Rough figures, taken from calculations and perturbed at random

At the approximate HSE level, a pair made of O-site F and O-site S in monoclinic Ga$_{2}$O$_{3}$ shows a binding energy of the complex (isolated defects minus complex) for neutral defects of 0.35 eV.
At the approximate HSE level, C on Ga's site next to C on Ga's site in wurtzite GaN (P63mc) shows a (0/-) charge transition level above the VBM of 2.53 eV.
According to approximate HSE, a pair made of Hf-site Sc and Hf-site Si in HfO$_{2}$ (Pca2$_{1}$) has a (2-/3-) charge transition level above the VBM of 4.5 eV.
According to approximate HSE, a pair made of an O-on-N antisite defect and a N-site vacancy in sinoite (Si$_{2}$N$_{2}$O) has a (0/-) charge transition level below the CBM of 1.19 eV.